Estimated by a model fitted to DFT

We ran estimated HSE06 on the (B_Ge + H_Ge) complex in diamond-cubic germanium (Fd3̄m) and found that its binding energy of the complex ((B_Ge–H_Ge)⁻² from B_Ge⁻¹ + H_Ge⁻³ + 2 h⁺, energy cost of separating the pair) is -1.06 eV.
When the (W_Hf + W_Hf) complex in ferroelectric orthorhombic hafnium oxide is calculated with estimated HSE06, the binding energy of the complex ((W_Hf–W_Hf)⁺¹ from W_Hf⁰ + W_Hf⁺¹, energy cost of separating the pair) is 0.36 eV.
When the (Cl_S + Sr_Mo) complex in 2H-molybdenum disulfide (P6₃/mmc) is calculated with ML-predicted HSE06, the binding energy of the complex (Fermi level at the conduction band minimum, energy cost of separating the pair) is 0.94 eV.
When the (F_As + Si_As) complex in cubic boron arsenide (F4̄3m) is calculated with ML-estimated HSE06, the binding energy of the complex (Fermi level at the valence band maximum, energy cost of separating the pair) is 1.04 eV.
We ran ML-estimated HSE06 on S on N's site next to interstitial Cl in wurtzite GaN (P63mc) and found that its binding energy of the complex (Fermi level in the middle of the gap, energy cost of separating the pair) is -0.6 eV.
We ran ML-HSE06 on the (Be_Zr + Cuᵢ) complex in HZO (Pc) (chemically ordered alloy) and found that its binding energy of the complex ((Be_Zr–Cuᵢ)⁺¹ from Be_Zr⁻¹ + Cuᵢ⁺², energy cost of separating the pair) is 2 eV.
When the (W_Zr + Nᵢ) complex in baddeleyite (zirconia) is calculated with estimated HSE06, the binding energy of the complex ((W_Zr–Nᵢ)⁺³ from W_Zr⁺² + Nᵢ⁺¹, energy cost of separating the pair) is 0.03 eV.
When the (P_O + Crᵢ) complex in rhombohedral lanthanum aluminate (R3̄c) is calculated with estimated HSE06, the binding energy of the complex ((P_O–Crᵢ)⁰ from P_O⁻¹ + Crᵢ⁺¹, energy cost of separating the pair) is 0.88 eV.